Predictions of a model fitted to DFT for real and hypothetical materials

According to ML-r²SCAN, quasi-harmonic to first order, CeCdPa2O8 (space group I-4m2) has a mean linear thermal expansion at 300 K by r2SCAN of 9 10⁻⁶/K. According to ML-r²SCAN+rVV10, the (041) surface of LaBiSb2 (space group C2221) has a work function of 4.1 eV. At the ML-HSE06 level, the (110) surface plane of Cs4LuZn4Rh3Se12 (space group I212121) (from the bulk band edges) shows an ionization energy of 4.7 eV. According to an ML model of the study of adsorption in HSE06+D4 (starting from r²SCAN's structures), the (100) surface plane of Ta7Ni3 (space group Amm2) has an adsorption energy of N by HSE06+D4 of -2.9 eV. At the ML-r²SCAN level, Mn9Ga5Al2 (space group P4/mmm) shows a plasma frequency of 3.3 eV. At the ML-r²SCAN level, an isolated Ag impurity in face-centered cubic platinum shows a heat of solution from its element of 0.1 eV. At the ML-r²SCAN level, Cd7GeP14I9 (space group Immm) shows a bulk modulus of 25 GPa. At the ML-r²SCAN level, Ge54As13Se20S13 glass (remark: a learned potential made the glass) shows a static dielectric constant of 20. According to ML-HSE06 + SOC, In0.5Al0.5P/In0.25Ga0.75As0.3125P0.6875 on GaAs(001) (remark: this method failed a lab check) has an electron barrier from the first layer into the second of 0.0 eV. According to ML-r²SCAN, AgLaMo2O8 (space group Imma) has a formation energy of -2.3 eV per atom. At the ML-HSE06 + SOC level, the junction between InP and In0.375Al0.1875Ga0.4375As, (001) orientation, at the in-plane lattice constant of GaAs (remark: this method failed a lab check) shows an electron barrier from the first layer into the second of 0.1 eV. According to ML-HSE06+D3, BBr (space group P-1) has a formation energy of -0.2 eV per atom. At the ML-PBEsol level, Pt2Ta4N3 (space group P63/mmc) shows a shear modulus of 133 GPa. At the ML-r²SCAN level, Mg4Ag3Al2 (space group C2/m) shows a predicted band gap of 0.0 eV. According to ML-r²SCAN, europium trihydroxide (Eu(OH)3) (space group P63/m) has a formation energy of -1.8 eV per atom. According to ML-r²SCAN, a Rh3Te2/Si(001) stack, with segregated Pt has an interface energy of -0.8 J/m². At the ML-HSE06 + SOC level, the junction between HgxZn1−xSe (x = 0.3125) and AlxGa1−xSb (x = 0.1875), (110) orientation, at the in-plane lattice constant of In0.4375Al0.5625As0.4375P0.5625 (remark: this method failed a lab check) shows an electron barrier from the first layer into the second of 0.6 eV. According to ML-PBEsol, the (11-20) surface plane of GaTiV2N2 (space group P3m1) has a surface energy of 2.1 J/m². According to ML-r²SCAN+rVV10 with HSE06 band edges, the A15 Nb3Au(111)/rhombohedral NaInS2(10-14) interface (remark: this method failed a lab check) has an electron barrier of 0.3 eV. At the ML-HSE06 + SOC level, InAs0.625P0.375/MgS on GaAs(001) (remark: this method failed a lab check) shows a hole barrier from the first layer into the second of 2.5 eV. According to ML-r²SCAN, 43.7TiO2·41.4MgO·14.9La2O3 glass (remark: a learned potential made the glass) has a formation energy of -3.2 eV/atom. At the ML model of the study of adsorption in HSE06+D4 (starting from r²SCAN+rVV10's structures) level, the (100) surface plane of Sr2Si3O8 (space group P21) shows an adsorption energy of H by HSE06+D4 of 1.2 eV. According to ML-r²SCAN, the (111) surface plane of Ti2PdAu (space group P4/mmm) has a work function of 4.2 eV. At the ML-r²SCAN with HSE06 band edges level, the point defect N_O in dipotassium tetrathionate (KS2O3) (space group Cc) (in the growth regime where the defect forms most readily) (remark: further charges may be stable) shows a formation energy with Fermi level in mid gap of 3.4 eV.